These calculated values have been blurred a little, so none is exact

approximate r2SCAN run on zinc-blende BAs, W(i) with charge 0 (remark: In r2SCAN the search met a form with two or more host atoms on other elements' sites, 2.8 eV under the path's top) finished: migration barrier (in all three dimensions) = 3.14 eV
approximate r2SCAN run on wurtzite ZnO, Zr interstitial in charge state +4 (remark: In r2SCAN another form that isn't compact lies up to 0.4 eV below the one that the barrier counts from) finished: migration energy (within the (0 0 1) plane) = 1.44 eV